Provenance: each value below was estimated by a machine-learned model emulating the named method, and none was calculated or measured. Some random noise has been added.

Using ML-r2SCAN, we find that the relaxed film-substrate work of separation for Zr(0001) on Ti-ended TiB2(0001) (aluminium diboride structure) with 13.6 atoms of Mn per square nanometre where the two meet (remark: not checked against measurements) is about 4.8 J/m2.
We report the ML-r2SCAN+rVV10 work of separation (relaxed, with the impurity staying on whichever surface gives the lower energy) for Ba(110) on MgSiN2(100) (β-NaFeO2 structure) with 8.3 H atoms per square nanometre between them (remark: this method failed its lab check) as 1.57 J/m2.
Property: interfacial work of separation (both surfaces relaxed, impurity retained by the one that binds it more strongly); system: Pd(111) in contact with A-type sesquioxide-type La2O3(0001) across an interface containing 7.5 O atoms per square nanometre (remark: not checked against measurements); ML-r2SCAN value: about 1.22 J/m².
With exchange and correlation described by ML-r2SCAN, the work of separation (relaxed separated slabs minus the joined interface, per unit area, with the impurity on its preferred side) for the TiAl(101)-on-TaN-ended Ta2N(11-21) (ε-Fe2N structure) interface carrying Al at a coverage of 0.56 ML (remark: not checked against measurements) is 2.58 J/m2.
For WO3(010) (monoclinic tungsten trioxide structure) coated with Ni(111), with 7.2 Cl atoms per square nanometre at the boundary (remark: not checked against measurements), the ML-r2SCAN interfacial work of separation (both surfaces relaxed, impurity retained by the one that binds it more strongly) is 0.1 J/m².
Within the ML-r2SCAN approximation, the work of separation (relaxed, with the impurity staying on whichever surface gives the lower energy) for the Pd(001)/rock salt-type CaO(001) junction incorporating C at a coverage of 3/4 ML (remark: not checked against measurements) takes the value 0.3 J/m².
